Estimated by a model fitted to DFT

At the surrogate r2SCAN+rVV10 level, cubic HfC (100) on orthorhombic AlGaN2 (010) [wurtzite (10-10)] (remark: this method failed a lab check: work of separation) shows a separation work of 1.71 J/m2.
At the surrogate r2SCAN+rVV10 level, cubic Pd3Sn (110) on hexagonal MoSe2 (0001) (remark: this method failed a lab check: work of separation) shows a separation work of 1.33 J/m2.
At the surrogate r2SCAN+rVV10 level, cubic TaIr3 (100) on orthorhombic SrRuO3 (010) shows a separation work of 5.06 J/m2.
At the surrogate r2SCAN+rVV10 level, P-31m CdAs2O6(10-10) on Fm-3m LuN(100) shows a separation work of 2.1 J/m2.